Rough figures, taken from calculations and perturbed at random.

For reference, the approximate HSE06 E(+/0) - E_VBM for a nearest-neighbor Sn(Hf)–Ti(Hf) pair in monoclinic hafnium oxide is 0.1 eV.
Using approximate r2SCAN, we find that the E(+/0) - E_VBM for a nearest-neighbor B(C)–Fᵢ pair in 4H-silicon carbide (P6₃mc) is 0.04 eV.
In approximate r2SCAN, the E(6+/4+) - E_VBM associated with C on O's site next to Hf on Zr's site in monoclinic ZrO2 (P21/c) (remark: C_O–Hf_Zr(+6) may not be converged) is 1.79 eV.
Evaluating the E(6+/4+) - E_VBM for a nearest-neighbor Ga(Hf)–N(O) pair in HZO (Pc, an ordered alloy) (remark: Ga_Hf–N_O(+6) may not be converged; Ga_Hf–N_O(+4) has rearranged away from the named sites) with approximate r2SCAN gives -0.55 eV.
Note that the approximate HSE06 E(2+/+) - E_VBM for a nearest-neighbor Nb(Zr)–Hᵢ pair in m-zirconia is about 4.2 eV.
Going by approximate HSE06, the E(0/4−) - E_VBM for a nearest-neighbor F(O)–P(Si) pair in zircon (ZrSiO₄) (remark: some electrons of F_O–P_Si(-4) may be the host's own) should be 6.6 eV.
In this work, the E(−/2−) - E_VBM for a nearest-neighbor Mn(Ga)–Fᵢ pair in gallium nitride (remark: Mn_Ga–F_i can rearrange into a lower defect) at the approximate HSE06 level is 3.49 eV.
For the E(4−/6−) - E_VBM for P on Si's site next to P on Si's site in HfSiO4 (I41/amd) (remark: some electrons of P_Si–P_Si(-4) may be the host's own; P_Si–P_Si(-4) may not be converged; some electrons of P_Si–P_Si(-6) may be the host's own; P_Si–P_Si(-6) may not be converged; the host may rearrange around P_Si–P_Si(-6)), the approximate r2SCAN value is about 5.76 eV.
Estimated E(3+/2+) - E_VBM for a nearest-neighbor Ga(In)–N(O) pair in cubic indium oxide (approximate HSE06): 1.6 eV.
Approximate r2SCAN | a nearest-neighbor C(Si)–Sn(Si) pair in low quartz (silica) | E(+/0) - E_VBM | 0.43 eV
For the E(+/0) - E_VBM of the S(Si) defect in silicon, approximate r2SCAN yields 1.11 eV.
Estimated E(−/3−) - E_VBM for Ga on Sb's site next to a vacancy of Sb in zinc-blende GaSb (F-43m) (remark: Ga_Sb–v_Sb(-3) can rearrange into a lower defect; the host may rearrange around Ga_Sb–v_Sb(-3); Ga_Sb–v_Sb can rearrange into a lower defect) (approximate HSE06): about 0.31 eV.
For a nearest-neighbor Ta(Hf)–Zr(Hf) pair in monoclinic hafnium oxide, approximate PBE0 gives the E(0/−) - E_VBM as about 4.96 eV.
The approximate PBE0 functional places the E(0/−) - E_VBM for a nearest-neighbor Mg(Si)–N(O) pair in α-quartz silica (remark: Mg_Si–N_O can rearrange into a lower defect) at 3.7 eV.
Method: approximate HSE06; property: E(0/−) - E_VBM; structure: a nearest-neighbor Cl(O)–Hf(Zr) pair in monoclinic zirconia; value: about 5.27 eV.
With the approximate r2SCAN functional, the E(+/0) - E_VBM for a nearest-neighbor Mg(Al)–V(O) pair in sapphire (alumina) works out to about 3.29 eV.
Within the approximate HSE06 approximation, the E(+/2−) - E_VBM for a nearest-neighbor Hf(La)–V(O) pair in hexagonal lanthanum oxide takes the value about 4.70 eV.
When the S(O) defect in monoclinic hafnium oxide is treated with approximate HSE06, the E(2+/0) - E_VBM is about 1.78 eV.
